Estimated by a model fitted to DFT

At the surrogate HSE06 level, a complex of tin at a scandium site and a lithium interstitial in bixbyite Sc2O3 shows a defect-pair binding energy for Sn_Sc(-1) + Li_i(-1) → Sn_Sc–Li_i(-2) of 0.34 eV. According to ML-predicted HSE06, Be on B's site next to Fe on B's site in zinc-blende BAs has a stabilization energy of the pair in Be_B(-1) + Fe_B(-1) → Be_B–Fe_B(-2) of -0.41 eV. At the estimated HSE06 level, substitutional Ge on the Sn site and Nb occupying one Sn site side by side in rutile SnO2 shows a binding energy (positive if they attract) (Ge_Sn(+1) + Nb_Sn(+1) → Ge_Sn–Nb_Sn(+2)) of -0.17 eV. According to ML-predicted HSE06, a nearest-neighbor pair of an extra, interstitial N atom and Ga in place of one In atom in cubic In2O3 has an energy lowering upon pairing, Ga_In(0) + N_i(+2) → Ga_In–N_i(+2) of 0.61 eV. At the ML-HSE06 level, C on O's site next to interstitial Co in α-Al2O3 shows a Fermi-level-dependent binding energy at the valence band's top of -3.86 eV. At the ML-estimated HSE06 level, F at an interstitial site with Re on the Ge sublattice as its nearest neighbour in alpha-Ge shows a complex binding energy with E_F at mid-gap of 0.75 eV. According to ML-HSE06, the F_P-Re_Ga pair in cubic GaP has a binding energy with the Fermi level at the conduction band's bottom of 0.82 eV. At the surrogate HSE06 level, Zn in place of one Si atom beside Se substituting for O in α-quartz SiO2 shows a binding energy of the 0 complex of 4.07 eV.